These notes report only estimates from a machine-learned model of what the named methods would give, not calculations or measurements. Some random noise has been added.

For reference, the surrogate DFT-r2SCAN segregation energy per dopant atom for Ti at an interstitial site at the Hf$_{2}$Au (relaxed from COD 1510176)/SiGe (110) interface (remark: an idealized interface) is about -3.3 eV.
The surrogate DFT-r2SCAN prediction for the interfacial segregation energy (energy at the preferred interface site, taking the semiconductor interior as zero) of interstitial Ni in the interfacial region of Zr$_{2}$Cu/Si (111) (remark: an idealized interface) is about -1.4 eV.
Surrogate DFT-r2SCAN predicts the interfacial segregation energy (energy at the preferred interface site, taking the semiconductor interior as zero) for Sb occupying one Ge site at the interface between LaPt$_{5}$ (relaxed from COD 1523073) and Ge (111) (remark: an idealized interface) to be -1.6 eV.
For the a-Al$_{0.6}$Si$_{0.4}$O$_{1.7}$/Si (001) heterointerface hosting a single Sc interstitial (remark: an idealized interface; a learned potential made the glass), surrogate DFT-r2SCAN gives the segregation energy (best interface site versus semiconductor bulk, negative values favour pile-up) as -2.3 eV.
According to surrogate DFT-r2SCAN, the interfacial dopant segregation energy for an interface between a-Y$_{2}$Zr$_{2}$O$_{7}$ and Si$_{3}$Ge (001) containing the B_Si substitutional defect (remark: an idealized interface; a learned potential made the glass) equals -0.20 eV.
Estimated interface segregation energy for one Al atom in an interstitial position located at the SiGe (001)/a-Ca$_{0.8}$Ge$_{0.2}$O$_{1.2}$ boundary (remark: an idealized interface; a learned potential made the glass) (surrogate DFT-r2SCAN): about -3.6 eV.
Checked the surrogate DFT-r2SCAN best-site segregation energy for the a-Ga$_{0.7}$La$_{0.3}$O$_{1.5}$/Si (001) interface with the Pt_i defect (remark: an idealized interface; a learned potential made the glass) and got about -0.1 eV.
For Na at an interstitial site in the interfacial region of Cu (fcc)/Si (111) (remark: an idealized interface), the bulk-to-interface segregation energy expected from surrogate DFT-r2SCAN is about -0.12 eV.
This section concerns interstitial Cl at the HfMo$_{2}$/Si (001) interface (remark: an idealized interface), whose segregation energy (minimum dopant energy over interface sites minus its energy within the semiconductor) in surrogate DFT-r2SCAN is -4.3 eV.
